Estimates only: a machine-learned model predicted what each named method would give, and no value below is a calculation or measurement. Some random noise has been added.

The short answer is that the ML-r2SCAN relaxed work of separation (impurity left on the energetically preferred surface) for AgMg(110) deposited over H at an areal density of 5.9 nm^-2 on rutile-type IrO2(100) (remark: not checked against measurements) is about 2.73 J/m².
In ML-HSE06, the pair binding energy (neutral charge states, negative if unbound) associated with a pair of adjacent defects in orthorhombic Si2N2O comprising the Au_i defect and the Ta interstitial is 2.82 eV.
In the ML-HSE06 description of the 1NN complex of the Sc_Cd substitutional defect with interstitial H in zinc-blende CdTe, the binding energy (cost of moving the two defects far apart, all species neutral) is about 1.7 eV.
In this work, the separation energy per unit area (after relaxation, impurity kept on the side that minimizes the energy) for TiO2(110) (rutile structure) covered first with a sheet density of 2.6e14 Cl atoms per cm² and then with Rh(111) (remark: not checked against measurements) at the ML-r2SCAN level is about 0.1 J/m2.
Turning to Pd at an interstitial site at the interface between Ca and Si(111) (remark: an idealized interface), the ML-r2SCAN interfacial segregation energy amounts to -2.24 eV.
In ML-r2SCAN, the segregation energy per dopant atom associated with substitutional S in the interfacial region of Zr5Ge3/Si(111) (remark: an idealized interface) is about -2.5 eV.
Within ML-HSE06, the binding energy (neutral pair relative to its separate neutral parts, positive if bound) for the Na interstitial paired with an interstitial Ta atom at nearest-neighbour distance in Ge (Fd-3m) comes to about 0.5 eV.
Next is CuAu(101) on TiSi(210) (FeB structure) with P at a dose of 6.2e14 cm^-2 trapped beneath the film (remark: this method has passed no lab check, and failed one on pairs that react), where ML-r2SCAN+rVV10 puts the relaxed work of separation at 1.6 J/m2.
In the ML-HSE06 description of a single Cu interstitial paired with the Bi-on-O substitution at nearest-neighbour distance in In2O3, the pair binding energy (energy of the isolated neutral defects minus that of the neutral pair) is 1.37 eV.
With exchange and correlation described by ML-HSE06, the neutral binding energy (referenced to the two isolated neutral defects, positive if pairing is favoured) for SiGe (F-43m) containing one Cr atom in place of a host Si atom and In substituting for Si as nearest neighbours is 0.6 eV.
Question: For the defect formed when a single Mo vacancy captures the Pd adatom in monolayer MoSe2, what is the pair binding energy (neutral charge states, negative if unbound) in ML-HSE06? Answer: 4.01 eV.
In the case of the Ru-on-Si substitution with substitutional Br on the Ge site as its nearest neighbour in SiGe, the binding energy (cost of moving the two defects far apart, all species neutral) from ML-HSE06 is 2.0 eV.
The ML-HSE06 full dissociation energy (cost of separating the cluster into a vacancy and individual dopants, all neutral) for a single BN3V defect in silicon is 8.7 eV.
Modelling the defect in germanium made by adding interstitial Ru to a vacant site bordered by two P in substitutional positions with ML-HSE06, one finds that the capture energy (drop in energy on adding one neutral interstitial to the neutral cluster) is 3.8 eV.
Method: ML-r2SCAN; property: relaxed separation work (lower of the values for leaving the impurity on the film or on the substrate); structure: Ti(0001) in contact with LaScO3(010) (orthorhombic perovskite structure) across an interface containing 1.3e15 atoms/cm² of O (remark: not checked against measurements); value: about 1.76 J/m².
Going by ML-HSE06, the defect-pair binding energy for the first-neighbour pair formed by P substituting for Si and O occupying one Ge site in SiGe (remark: all defects neutral) should be 1.46 eV.
The predicted binding energy for zinc-blende GaSb with a single Ag interstitial sitting right next to an extra Pt atom between lattice sites (remark: all defects neutral), using ML-HSE06, is 0.5 eV.
